Approximate values: calculated results with some random noise added.

Approximate r²SCAN lowest energy found at a separation of 4.23 Å relative to the nearest-neighbor pair (charge state -2) for a La–N defect pair (La_Zr–N_O) in ordered Hf₀.₅Zr₀.₅O₂ (Pc, no. 7, an ordered alloy): -0.3 eV.
For a C–Mg defect pair (C_O–Mg_Hf) in monoclinic HfO₂, we find the approximate r²SCAN lowest energy found at a separation of 3.84 Å relative to the nearest-neighbor pair (charge state -4) to be -0.92 eV.
The lowest energy found at a separation of 2.52 Å relative to the nearest-neighbor pair (charge state 0) that approximate r²SCAN assigns to an Al–P defect pair (Al_C–P_C) in diamond (C) is about -1.73 eV.
If approximate r²SCAN is used for a B–F defect pair (B_Si–F_O) in Si₂N₂O (Cmc2₁, no. 36), the resulting lowest energy found at a separation of 3.34 Å relative to the nearest-neighbor pair (charge state 0) is 1.96 eV.
We report the approximate r²SCAN lowest energy found at a separation of 4.52 Å relative to the nearest-neighbor pair (charge state -1) for a Ba–F defect pair (Ba_Hf–F_O) in m-HfO₂ as 0.84 eV.
[approximate r²SCAN] The lowest energy found at a separation of 4.23 Å relative to the nearest-neighbor pair (charge state 0) for a N–Si defect pair (N_O–Si_Al) in theta-Al₂O₃ (C2/m, no. 12) is about 0.74 eV.
Result for a C–Ti defect pair (C_O–Ti_Hf) in ordered Hf₀.₅Zr₀.₅O₂ (Pc, no. 7, an ordered alloy), approximate r²SCAN level, lowest energy found at a separation of 4.2 Å relative to the nearest-neighbor pair (charge state -2): 0.7 eV.
Note on a F–Sn defect pair (F_N–Sn_Ga) in wurtzite GaN: lowest energy found at a separation of 4.54 Å relative to the nearest-neighbor pair (charge state +3) with approximate r²SCAN is -0.6 eV.
If you need the lowest energy found at a separation of 3.34 Å relative to the nearest-neighbor pair (charge state +1) for a B–vacancy defect pair (B_Si–V_O) in sinoite (Si₂N₂O), approximate r²SCAN gives about 2.8 eV.
Within the approximate r²SCAN approximation, the lowest energy found at a separation of 2.95 Å relative to the nearest-neighbor pair (charge state +3) for a P–S defect pair (P_C–S_C) in C (Fd3̄m, no. 227) (remark: P_C–S_C(+3) may not be converged) takes the value about -1.9 eV.
Applied to an Al–N defect pair (Al_Zn–N_O) in InGaZnO₄ (P2/m, no. 10, an ordered alloy), approximate r²SCAN gives the lowest energy found at a separation of 3.79 Å relative to the nearest-neighbor pair (charge state 0) as 0.33 eV.
The approximate r²SCAN lowest energy found at a separation of 4.71 Å relative to the nearest-neighbor pair (charge state -1) for a C–Ga defect pair (C_Ge–Ga_Ge) in diamond-cubic Ge (Fd3̄m, no. 227) is about 0.27 eV.
The approximate r²SCAN lowest energy found at a separation of 4.7 Å relative to the nearest-neighbor pair (charge state +2) for an O–Si defect pair (O_As–Si_Ga) in zinc-blende GaAs is 0.21 eV.
The lowest energy found at a separation of 4.35 Å relative to the nearest-neighbor pair (charge state -2) that approximate r²SCAN assigns to a La–N defect pair (La_Hf–N_O) in hafnon (HfSiO₄) is about -0.57 eV.
Turning to an Al–Mg defect pair (Al_Zn–Mg_Zn) in InGaZnO₄ (P2/m, no. 10, an ordered alloy), the approximate r²SCAN lowest energy found at a separation of 4.61 Å relative to the nearest-neighbor pair (charge state +1) amounts to about 0.03 eV.
In this work, the lowest energy found at a separation of 4.57 Å relative to the nearest-neighbor pair (charge state -1) for a F–Mg defect pair (F_O–Mg_Ti) in rutile TiO₂ (P4₂/mnm, no. 136) (remark: sensitive to the host's soft mode) at the approximate r²SCAN level is about 0.33 eV.
